Estimates, from a fitted model

Columns: ML-estimated average volume per atom [Å³/atom]; ML-estimated thermal conductivity κ [W/(m K)]; ML-estimated formation enthalpy [eV/atom]; ML-estimated Knoop hardness [GPa]; ML-estimated modulus of compression [gigapascals]
Ni$_{16}$Pr$_{3}$Er$_{5}$As$_{12}$, 15.6 9.8 -0.85 5.5 125
Dy$_{9}$Cl$_{2}$, 29 2.59 -0.68 1.08 46.8
Ca$_{9}$Te$_{5}$Pb$_{6}$O$_{30}$ [P6$_{3}$22, No. 182], 14.0 1.64 -2.09 5.6 109
Li$_{0.1}$Na$_{1.9}$IrO$_{3}$, 11.4 3.19 -1.44 5.9 91
FeGdS$_{3}$, 19.3 1.63 -1.45 3.06 81
Co$_{2}$Ga$_{2}$Ca$_{3}$SrP$_{6}$, 20 2.89 -0.95 5.4 62
Ta2Se2O9 [P21/c], 14.5 2.49 -2.05 4.77 48.9
Ba$_{1.84}$Sr$_{0.16}$Yb$_{2}$Ge$_{4}$O$_{11.08}$, 14.3 3.45 -2.74 8.8 95